Calculated results with some random noise added

{"formula": "lanthanum(III) oxide", "sg": "P-3m1, #164", "case": "migration of the Y_La–V_La pair, hexagonal, q=-3", "xc": "approximate HSE", "migration energy in the (0 0 1) plane [eV]": 2.01}